Machine-learning estimates, not calculations

orthorhombic YGe(001) on a tetragonal TiSb₂(101) substrate was studied in ML-predicted r2SCAN+rVV10, where its ideal work of separation equals 1.5 J m⁻².

Within ML-predicted r2SCAN+rVV10, tetragonal WSi₂(001) on a trigonal BaMg₂P₂(0001) substrate (remark: this method failed a lab check: work of separation) is found to have an ideal work of separation of 1.33 J m⁻².

Within ML-predicted r2SCAN+rVV10, cubic Fe(100) on a cubic FeSi(100) substrate (remark: this method failed a lab check: work of separation) is found to have an ideal work of separation of 4.08 J m⁻².

Within ML-predicted r2SCAN+rVV10, Fm-3m Ag(111) on P42/mnm MoO2(001) is found to have an ideal work of separation of 1.29 J m⁻².

Within ML-predicted r2SCAN+rVV10, tetragonal Sn(101) on a tetragonal TiAlN₂(001) [rock salt (100)] substrate is found to have an ideal work of separation of 1.43 J m⁻².

rhombohedral CaPtF₆(01-12) on an orthorhombic InSbS₃(001) substrate was studied in ML-predicted r2SCAN+rVV10, where its ideal work of separation equals 0.23 J m⁻².

cubic ZnSe(110) on an orthorhombic InI(111) substrate was studied in ML-predicted r2SCAN+rVV10, where its ideal work of separation equals 0.49 J m⁻².

Within ML-predicted r2SCAN+rVV10, orthorhombic Y₃Ge₄(001) on a cubic TaC(100) substrate is found to have an ideal work of separation of 1.55 J m⁻².

Within ML-predicted r2SCAN+rVV10, hexagonal CoSn(0001) on a hexagonal MoSe₂(0001) substrate (remark: this method failed a lab check: work of separation) is found to have an ideal work of separation of 0.78 J m⁻².

Cmc21 K2Se3(100) on I-42d ZnGeP2(110) was studied in ML-predicted r2SCAN+rVV10, where its ideal work of separation equals 0.77 J m⁻².

Within ML-predicted r2SCAN+rVV10, P6422 TaSi2(10-10) on Im-3m W(100) is found to have an ideal work of separation of 5.25 J m⁻².

P6/mmm YB2(10-11) on Pmmn Cu3Al(001) was studied in ML-predicted r2SCAN+rVV10, where its ideal work of separation equals 2.58 J m⁻².

Within ML-predicted r2SCAN+rVV10, hexagonal PtSn(10-10) on a cubic AlP(100) substrate (remark: this method failed a lab check: work of separation) is found to have an ideal work of separation of 1.87 J m⁻².

Within ML-predicted r2SCAN+rVV10, trigonal Co₂AlSi₂(01-11) on a tetragonal Hf₅Te₄(110) substrate is found to have an ideal work of separation of 1.45 J m⁻².

Within ML-predicted r2SCAN+rVV10, cubic TmTl(111) on a cubic LuIr₂(111) substrate is found to have an ideal work of separation of 3.97 J m⁻².

cubic GaAs(100) on a cubic Ba₂MgWO₆(100) substrate was studied in ML-predicted r2SCAN+rVV10, where its ideal work of separation equals 1.49 J m⁻².

Within ML-predicted r2SCAN+rVV10, cubic ScPt(111) on an orthorhombic ZrGeTe₄(010) substrate (remark: this method failed a lab check: work of separation) is found to have an ideal work of separation of 1.52 J m⁻².

Within ML-predicted r2SCAN+rVV10, tetragonal InGaSb₂(112) [zincblende (110)] on a tetragonal HgCdTe₂(100) [zincblende (110)] substrate is found to have an ideal work of separation of 0.89 J m⁻².

Within ML-predicted r2SCAN+rVV10, orthorhombic PdSi(011) on a tetragonal MnAl(001) substrate is found to have an ideal work of separation of 3.05 J m⁻².

Within ML-predicted r2SCAN+rVV10, P-62m Pt2Ge(10-11) on P42/mnm SnO2(110) (remark: this method failed a lab check: work of separation) is found to have an ideal work of separation of 1.84 J m⁻².

Within ML-predicted r2SCAN+rVV10, cubic TiW(111) [bcc (111)] on a tetragonal BaTiO₃(210) substrate (remark: this method failed a lab check: work of separation) is found to have an ideal work of separation of 2.69 J m⁻².

a V(110)/Ta-terminated Ta₂B(001) stack was studied in ML-predicted r2SCAN+rVV10 (remark: this method has passed no lab check, and failed one on pairs that react), where its ideal work of separation equals 5.01 J m⁻².

P2/c InTaO4(110) on F-43m ZnS(110) was studied in ML-predicted r2SCAN+rVV10, where its ideal work of separation equals 1.13 J m⁻².

Within ML-predicted r2SCAN+rVV10, cubic CoSi(110) on a cubic HoMg(110) substrate is found to have an ideal work of separation of 2.99 J m⁻².